Estimates for ideal, clean interfaces

formula & method & remark & work of separation [J/m2] \\
\hline
Nb$_2$Se$_3$(10-1)/Sm$_2$O$_2$Te(103) interface & surrogate r²SCAN+rVV10 & this method failed a lab check: work of separation & 0.66 \\
cadmium(0001) on zircon-structured yttrium orthovanadate (100) & surrogate r²SCAN+rVV10 & this method failed a lab check: a work of adhesion's change between two substrates & 0.44 \\
Fdd2 Y3Ge5(011) on Fm-3m LiF(100) & surrogate r²SCAN+rVV10 & this method failed a lab check: work of separation & 0.59 \\
Pm-3m Pd3Sn(111) on I4/mcm Ta2Ni(211) & surrogate r²SCAN+rVV10 & - & 4.02 \\